These calculated values have been blurred a little, so none is exact

## monoclinic HfO2 (P21/c), Mg on Hf's site next to Sc on Hf's site
approximate hybrid DFT (HSE06) results
association energy (> 0 is attractive) for (Mg_Hf–Sc_Hf)^{-} formed from Mg_Hf^{0} + Sc_Hf^{-}: 0.15 eV

## corundum (alumina), Hf_Al–Mg_Al
approximate hybrid DFT (HSE06) results
association energy (> 0 is attractive) for (Hf_Al–Mg_Al)^{2-} formed from Hf_Al^{-} + Mg_Al^{-}: -0.13 eV